triclinic Bi$_{4}$P$_{6}$Se$_{18}$ in P$\bar{1}$, #2, fluorine-for-selenium substitution (FSe), in the growth that favours it most; ML-r2SCAN+rVV10 with HSE06 band edges (remark: further charges may be stable); E$_{form}$ (E$_{F}$ at midgap): 0.69 eV
amorphous HfWO$_{x}$ (Hf:W = 63:37); ML-r2SCAN+rVV10 (remark: a learned potential made the glass); mass density: 7.58 g cm⁻³